Surrogate-model predictions

Task: estimate the ML-predicted HSE06 result for the nearest-neighbour pair of Br at a site normally held by O and Li occupying one Ga site in β-Ga2O3 (remark: shallow levels aren't counted).
Answer: E(0/-1) − E_VBM 1.43 eV

Task: estimate the ML-HSE06 result for the Ag_Hf-Ta_Hf complex in monoclinic HfO2 (P21/c) (remark: shallow levels aren't counted).
Answer: 0/-1 thermodynamic level (from VBM) 1.5 eV

Q: What does ML-predicted HSE06 give for gallium substituting for aluminum paired with tantalum at an aluminum site in wurtzite AlN (remark: shallow levels aren't counted)?
A: The transition level above valence band (-1/-2) is 5.46 eV.

Task: estimate the ML-predicted HSE06 result for substitutional Zn on the Zr sublattice beside Ti on the Zr site in Hf0.5Zr0.5O2 in hafnia's polar orthorhombic form, with Hf and Zr in alternate (001) planes (remark: shallow levels aren't counted).
Answer: +1/0 level, VBM-referenced 0.62 eV